Task: estimate the ML-r2SCAN meta-GGA result for Sc3Zr4In [Pm-3m].
Answer: shear modulus 38.6 GPa

Q: What does ML-r2SCAN+rVV10 give for Y3PTeSe2 [Cm]?
A: The shear modulus is 33.3 GPa.